Estimated by a model fitted to DFT

Pm-3m PrB6 (111)/R-3 MgTiO3 (0001) junction | surrogate r²SCAN+rVV10 (remark: this method failed a lab check: work of separation) | ideal work of separation: 0.84 J m-2
R-3m B13C2(01-12) on P-421c Pd4Se(100) | surrogate r²SCAN+rVV10 | ideal work of separation: 4.44 J m-2
P6_3/mmc Be (0001)/Fd-3m LaPt2 (110) junction | surrogate r²SCAN+rVV10 | ideal work of separation: 3.19 J m-2
F-43m SiC (100)/F-43m TiPtGe (100) junction | surrogate r²SCAN+rVV10 | ideal work of separation: 4.64 J m-2
Im-3m Ta (100)/I4/mcm Mo5Ge3 (100) junction | surrogate r²SCAN+rVV10 | ideal work of separation: 3.34 J m-2
Fm-3m LaH2(111) on P63/mcm Zr5Al3C(0001) | surrogate r²SCAN+rVV10 | ideal work of separation: 1.86 J m-2
Pnma LaGaO3 (100)/Pnma SrTa2O6 (001) junction | surrogate r²SCAN+rVV10 | ideal work of separation: 1.68 J m-2
P-6m2 WC(10-10) on Fm-3m ZrB12(110) | surrogate r²SCAN+rVV10 | ideal work of separation: 4.24 J m-2
P2_1/m ZrTe3 (10-1)/P4_32_12 Cu2S (100) junction | surrogate r²SCAN+rVV10 (remark: this method failed a lab check: work of separation) | ideal work of separation: 0.58 J m-2
Fm-3m Ag (111)/R-3 CaPdF6 (11-20) junction | surrogate r²SCAN+rVV10 (remark: this method failed a lab check: work of separation) | ideal work of separation: 1.21 J m-2
Fm-3m Pd (110)/I4_1/amd Mo2N (001) junction | surrogate r²SCAN+rVV10 | ideal work of separation: 3.53 J m-2
I-4 Ni3P (100)/P4/nmm CaHCl (001) junction | surrogate r²SCAN+rVV10 (remark: this method failed a lab check: work of separation) | ideal work of separation: 0.49 J m-2
Cmce Ba5Sb4 (100)/Pnma MgB4 (101) junction | surrogate r²SCAN+rVV10 | ideal work of separation: 1.62 J m-2
P6222 TaGe2(0001) on Fm-3m ThP(100) | surrogate r²SCAN+rVV10 | ideal work of separation: 2.16 J m-2
Pm-3m MgAu(100) on P42/mnm IrO2(100) | surrogate r²SCAN+rVV10 | ideal work of separation: 3.55 J m-2
I4/mcm CuAl2 (101)/P6_3/mmc Ti2GaN (0001) junction | surrogate r²SCAN+rVV10 | ideal work of separation: 3.9 J m-2
P6_3/mmc Ho (0001)/P6_3/mcm Y5Si3 (10-10) junction | surrogate r²SCAN+rVV10 | ideal work of separation: 2.49 J m-2
Pm-3m TiRe (111)/P-3m1 Co2AlSi2 (0001) junction | surrogate r²SCAN+rVV10 | ideal work of separation: 4.8 J m-2
P6/mmm TiB2(0001) on P42/n Zr3Si(110) | surrogate r²SCAN+rVV10 | ideal work of separation: 7.15 J m-2
Sc (0001)/Mn5Si3-type Ti5Si3 (10−10) | surrogate r²SCAN+rVV10 (remark: this method has passed no lab check, and failed one on pairs that react) | ideal work of separation: 3.26 J m-2
P4/mmm TiAl(110) on P63/mmc InGaO3(0001) | surrogate r²SCAN+rVV10 (remark: this method failed a lab check: work of separation) | ideal work of separation: 2.53 J m-2
Pna21 ZnCl2(110) on P63mc AlN(10-10) | surrogate r²SCAN+rVV10 | ideal work of separation: 1.07 J m-2
Fm-3m SrS (100)/Fm-3m BaSe (100) junction | surrogate r²SCAN+rVV10 | ideal work of separation: 0.36 J m-2
P4_2/mnm MoO2 (100)/P4/mmm MnPt (101) junction | surrogate r²SCAN+rVV10 | ideal work of separation: 1.77 J m-2
Cmcm CaTi2O4(001) on P6/mmm ScB2(10-11) | surrogate r²SCAN+rVV10 | ideal work of separation: 1.92 J m-2
P6_3/mmc Ti (0001)/P2/c ZnWO4 (010) junction | surrogate r²SCAN+rVV10 (remark: this method failed a lab check: work of separation) | ideal work of separation: 3.29 J m-2
Pm-3m Ti3AlC(100) on I4/mcm TiSb2(110) | surrogate r²SCAN+rVV10 | ideal work of separation: 2.48 J m-2
P4_2/mnm TaO2 (101)/Pmc2_1 ScAlN2 (100) [wurtzite (11-20)] junction | surrogate r²SCAN+rVV10 (remark: this method failed a lab check: work of separation) | ideal work of separation: 2.79 J m-2
TiN (001)/SiO2 (100) (rutile type) | surrogate r²SCAN+rVV10 (remark: this method failed a lab check: a work of adhesion's change between two substrates) | ideal work of separation: 0.58 J m-2
P213 PtAl(110) on Fm-3m NiSi2(110) | surrogate r²SCAN+rVV10 | ideal work of separation: 2.79 J m-2
Fm-3m Cs2TeBr6 (100)/I4_1/amd BaCu2O2 (001) junction | surrogate r²SCAN+rVV10 | ideal work of separation: 0.36 J m-2
P42/nmc HfO2(101) on R-3m NaRhO2(0001) | surrogate r²SCAN+rVV10 | ideal work of separation: 0.76 J m-2